Estimated by a model fitted to DFT

Q: What does surrogate r2SCAN+rVV10 give for P6/mmm LaZn5(0001) on Ibam Ti6Ge5(110)?
A: The interface separation energy is 2.77 J/m2.

Task: estimate the surrogate r2SCAN+rVV10 result for Al(111) on a CaS(100) substrate (remark: this method failed a lab check: work of separation).
Answer: interface separation energy 0.51 J/m2

Task: estimate the surrogate r2SCAN+rVV10 result for Te2O5(001) on a GaP(110) substrate.
Answer: interface separation energy 1.09 J/m2

Q: What does surrogate r2SCAN+rVV10 give for SrAg5(0001) on a ScAl3(110) substrate?
A: The interface separation energy is 2.11 J/m2.

Task: estimate the surrogate r2SCAN+rVV10 result for CuAu3(111) on a ScAl3(110) substrate.
Answer: interface separation energy 3.03 J/m2

Task: estimate the surrogate r2SCAN+rVV10 result for VRh3(100) on a Hf5Te4(110) substrate.
Answer: interface separation energy 2.61 J/m2

Task: estimate the surrogate r2SCAN+rVV10 result for LaPt2(110) on a La2Zr2O7(110) substrate (remark: this method failed a lab check: work of separation).
Answer: interface separation energy 1.22 J/m2

Task: estimate the surrogate r2SCAN+rVV10 result for V6Si5(110) on a Pd5B2(201) substrate.
Answer: interface separation energy 3.84 J/m2

Q: What does surrogate r2SCAN+rVV10 give for TiB2(10-11) on a Ni2In3(0001) substrate?
A: The interface separation energy is 1.94 J/m2.

Task: estimate the surrogate r2SCAN+rVV10 result for V3B4(001) on a hexagonal NbN(10-10) substrate.
Answer: interface separation energy 5.37 J/m2

Q: What does surrogate r2SCAN+rVV10 give for Ag(110) on a Li(111) substrate?
A: The interface separation energy is 1.98 J/m2.

Q: What does surrogate r2SCAN+rVV10 give for R3m NiS(11-20) on C2/m Y2Si2O7(110) (remark: this method failed a lab check: work of separation)?
A: The interface separation energy is 0.7 J/m2.

Q: What does surrogate r2SCAN+rVV10 give for ZnSe(110) on a CdSnP2(110) substrate?
A: The interface separation energy is 1.29 J/m2.

Q: What does surrogate r2SCAN+rVV10 give for ThRh3(100) on a MgSb2O6(100) substrate (remark: this method failed a lab check: work of separation)?
A: The interface separation energy is 2.91 J/m2.

Q: What does surrogate r2SCAN+rVV10 give for P4/mmm CoPt(001) on I-4 Zr3Te(110)?
A: The interface separation energy is 5.02 J/m2.

Q: What does surrogate r2SCAN+rVV10 give for Yb(100) on a Hf5Te4(110) substrate?
A: The interface separation energy is 1.32 J/m2.

Task: estimate the surrogate r2SCAN+rVV10 result for TaMoN(001) on a Ca4P2O(001) substrate (remark: this method failed a lab check: work of separation).
Answer: interface separation energy 1.05 J/m2

Q: What does surrogate r2SCAN+rVV10 give for P-62m TaN(10-10) on P6222 TaGe2(10-10)?
A: The interface separation energy is 3.99 J/m2.

Q: What does surrogate r2SCAN+rVV10 give for SnTe(100) on a BP(110) substrate?
A: The interface separation energy is 0.79 J/m2.

Task: estimate the surrogate r2SCAN+rVV10 result for Cu(111) on a GdSb(100) substrate.
Answer: interface separation energy 1.86 J/m2

Task: estimate the surrogate r2SCAN+rVV10 result for PtAl(110) on a FePt(001) substrate.
Answer: interface separation energy 3.67 J/m2

Task: estimate the surrogate r2SCAN+rVV10 result for hexagonal Co(10-10) on a Co2FeAl(100) substrate.
Answer: interface separation energy 4.45 J/m2

Q: What does surrogate r2SCAN+rVV10 give for CuAu(101) on a Li(100) substrate?
A: The interface separation energy is 2.22 J/m2.

Q: What does surrogate r2SCAN+rVV10 give for Fm-3m Cu(111) on F-43m CdSe(110) (remark: this method failed a lab check: work of separation)?
A: The interface separation energy is 1.18 J/m2.